ML estimates for possibly hypothetical materials:

According to an ML model of the study of a defect (r2SCAN+rVV10, against HSE06's band edges), the H_{i} defect in InSiAs [Imm2] (remark: further charges may be stable) has a defect formation energy at mid-gap under the most favorable growth conditions of 1.59 eV. At the ML-r2SCAN+rVV10 with HSE06 band edges level, the O_{As} defect in Sr3AlAs3 [Cmce] (in the growth limit that most favours this defect) (remark: further charges may be stable) shows a formation energy with the Fermi level at midgap of 1.16 eV.